A fitted model's guesses for known or invented materials (not first-principles results):

ML-DFT (r2SCAN) run on Zr2MnAl3 in R-3m, (02-21) surface finished: COOH adsorption energy (r2SCAN) = -2.3 eV
ML-r²SCAN with HSE06 band edges run on CaCuP in P63/mmc, La on Ca's site, in the growth that favours it most (remark: further charges may be stable) finished: defect formation enthalpy with the Fermi energy at midgap = 0.8 eV
ML-r²SCAN+rVV10 run on single-layer HfSe2/Pd(100) finished: unrelaxed W_sep = 1.4 J/m^2
ML-DFT (r2SCAN) run on SrPtZnAl in R3m finished: bare plasma frequency ω_pl = 5.2 eV
ML-hybrid DFT (HSE06) run on (01-12)-oriented NiPbF6 surface in R-3, from the bulk band edges finished: ionization potential = 10.4 eV
ML-hybrid DFT (HSE06) run on amorphous Si52Y36Al12 oxynitride with 31% N (remark: a learned potential made the glass) finished: estimated band gap E_g including band-tail states = 4.5 eV
ML-r²SCANh run on Hf4Bi2Ir2SO18 in Pbcn (remark: without LO-TO splitting) finished: highest optical phonon frequency at Γ = 1006 cm^-1
ML-DFT (r2SCAN) run on CaAu11Pt in C2/m finished: estimated E_gap = 0.0 eV